ML-DFT-r2SCAN predicts that CaSc3N4 (P63/mmc) has an ωp of 2.63 eV.
ML-DFT-r2SCAN gives Hf2Mg17Au3 (P3m1) an ωp of 3.13 eV.
ML-DFT-r2SCAN gives Zr4Ho3Si (P63/mmc) an ωp of 2.34 eV.
ML-r2SCAN+rVV10 gives Y9BiTe4As3Se3 (P3m1) an ωp of 2.60 eV.
ML-DFT-r2SCAN predicts that NiRhIr2 (I-4m2) has an ωp of 5.58 eV.
ML-DFT-r2SCAN predicts that V3Ru4Ge (R-3m) has an ωp of 2.71 eV.
ML-DFT-r2SCAN gives Nb2Al3 (Fdd2) an ωp of 3.34 eV.
ML-DFT-r2SCAN predicts that CaZn32Cr35Au8 (I-43m) has an ωp of 1.75 eV.
ML-DFT-r2SCAN predicts that ZrNbSi2 (P-1) has an ωp of 3.45 eV.
ML-DFT-r2SCAN predicts that Ca6YP (P4/mmm) has an ωp of 2.10 eV.
ML-r2SCAN+rVV10 gives BaAg2Cl6 (Immm) an ωp of 2.16 eV.
ML-DFT-r2SCAN gives Ni2Cu3Au2 (C2/m) an ωp of 4.95 eV.
ML-DFT-r2SCAN gives Pt2Co3Mg (R-3m) an ωp of 5.22 eV.
ML-DFT-r2SCAN predicts that In3Ge (C2/m) has an ωp of 8.48 eV.
ML-DFT-r2SCAN gives Zr3Al11 (Immm) an ωp of 3.71 eV.
ML-DFT-r2SCAN gives Hf2Pd3Pt3 (P63/mmc) an ωp of 2.23 eV.
ML-DFT-r2SCAN gives TaMnPtIr (F-43m) an ωp of 4.09 eV.
ML-r2SCAN+rVV10, from the Fermi surface gives AuIn3 (Imm2) a direction-averaged plasma frequency of 7.23 eV.
ML-DFT-r2SCAN predicts that Sr6TiAg2Pt12Au9 (P-4m2) has an ωp of 3.10 eV.
ML-DFT-r2SCAN predicts that Mg3GaSn (P-3) has an ωp of 4.80 eV.
ML-DFT-r2SCAN predicts that Y2MgAg5 (I4/mmm) has an ωp of 4.49 eV.
ML-DFT-r2SCAN predicts that Y5Pt6 (Cmmm) has an ωp of 3.64 eV.
ML-DFT-r2SCAN predicts that Sr2Ag3 (Fdd2) has an ωp of 3.08 eV.
ML-DFT-r2SCAN gives TiGaIrPt (Pmmm) an ωp of 4.77 eV.
ML-DFT-r2SCAN predicts that YMg4Ir5 (P4/mmm) has an ωp of 6.83 eV.
ML-DFT-r2SCAN gives Mg2Rh5C3 (P4/mbm) an ωp of 3.51 eV.
ML-DFT-r2SCAN gives Zr4Co5Sc (P4/mmm) an ωp of 3.95 eV.
ML-DFT-r2SCAN gives Y5Co4Ir (P4/mmm) an ωp of 3.06 eV.
ML-DFT-r2SCAN predicts that MgPd9Cs2 (P4/mmm) has an ωp of 3.07 eV.
ML-r2SCAN, from the Fermi surface predicts that Rb3Ge (P1) has a direction-averaged plasma frequency of 1.15 eV.
ML-DFT-r2SCAN predicts that Sc2PtSn2 (C2/m) has an ωp of 2.75 eV.
ML-DFT-r2SCAN predicts that CaAu8 (I4/mmm) has an ωp of 5.97 eV.